# Approximate values from a learned model for possibly hypothetical materials

With ML-DFT (r2SCAN), we obtain for CoRu2 in #71 an elastic constant (C66) of 183.3 GPa.

Calculations on Mg10In5RuO in #12 with ML-DFT (r2SCAN) yield an elastic constant (C66) of 27.5 GPa.

Calculations on MnTa2MoSe8 in #65 with ML-r²SCAN+U yield an elastic constant (C66) of 11.8 GPa.

Calculations on Cu2Cr2GeS6 in #12 with ML-DFT (r2SCAN) yield an elastic constant (C66) of 39.5 GPa.

Calculations on Nb2Fe2Rh in #127 with ML-DFT (r2SCAN) yield an elastic constant (C66) of 87.8 GPa.

With ML-DFT (r2SCAN), we obtain for Th8Si9Ag2Pd8 in Cmm2 an elastic constant (C66) of 58.7 GPa.

Calculations on Hf2AgSb3 in #115 with ML-DFT (r2SCAN) yield an elastic constant (C66) of 70.0 GPa.

Calculations on Pa2Ti5Ga3Ni8 in #8 with ML-DFT (r2SCAN) yield an elastic constant (C66) of 61.4 GPa.

Calculations on ordered Zr0.75Ti0.25GaIr in #62 with ML-DFT (r2SCAN) yield an elastic constant (C66) of 79.5 GPa.

Calculations on Ba3PdGaSn2 in Imm2 with ML-DFT (r2SCAN) yield an elastic constant (C66) of 19.4 GPa.

With ML-DFT (r2SCAN), we obtain for Ag2Zn9Al in #123 an elastic constant (C66) of 31.3 GPa.

With ML-DFT (r2SCAN), we obtain for Y3ONS2 in #12 an elastic constant (C66) of 52.6 GPa.